tetragonal Al3Co2O5F5 in No. 129 by ML-r²SCAN+U => effective mass of electrons 7.5 mₑ
monoclinic C11H13BrO in No. 4 by ML-r²SCAN+rVV10 => effective mass of electrons 5.3 mₑ